Rough figures, taken from calculations and perturbed at random

crystal & symmetry & case & functional & remark & charge-state transition level (+5/+4) referenced to the VBM [eV] \\
\hline
cubic Y2O3 & Ia-3 & N on O's site next to Si on Y's site & approximate HSE06 & N_O–Si_Y(+5) has rearranged away from the named sites; N_O–Si_Y(+5) may not be converged & 0.05 \\